Estimates from a network trained on simulations for possibly hypothetical materials (not first-principles results)

Tl2BaTiSe4 in Amm2 / ML-r²SCAN+rVV10 / electron band mass 2.0 mₑ
Ti2Ir2SnTe in I-42d / ML-DFT-r2SCAN / electron band mass 0.8 mₑ
K2PuSe3 in C2/m / ML-r²SCAN+rVV10 / electron band mass 13 mₑ
CsLiBe8P6 in P4/mmm / ML-DFT-r2SCAN / electron band mass 0.4 mₑ
N36H44 in P-1 / ML-r²SCAN+rVV10 / electron band mass 5 mₑ
Sr6CdCoTeO11 in P2_1/c / ML-DFT-r2SCAN / electron band mass 0.5 mₑ
BaGaSb3 in Cc / ML-r²SCAN+rVV10 / electron band mass 0.4 mₑ
Li2TlAlTe4 in I-4 / ML-r²SCAN+rVV10 / electron band mass 0.5 mₑ
GaAsO3 in Pcca / ML-DFT-r2SCAN / electron band mass 0.4 mₑ
C10H10O2S2 in P2_1 / ML-r²SCAN+rVV10 / electron band mass 4 mₑ
RaY2Mo4O16 in C2/c / ML-DFT-r2SCAN / electron band mass 7 mₑ
Lu2Mg9Zn4S16 in P-1 / ML-DFT-r2SCAN / electron band mass 0.5 mₑ